Surrogate-model predictions

Formula	System	Functional	Remark	Transition level ε(0/1+) measured from the VBM [eV]
monoclinic HfO₂	pair made of the Cr interstitial and a Sr-for-Hf substitution	ML-estimated hybrid DFT (HSE06)	shallow levels aren't counted	2.69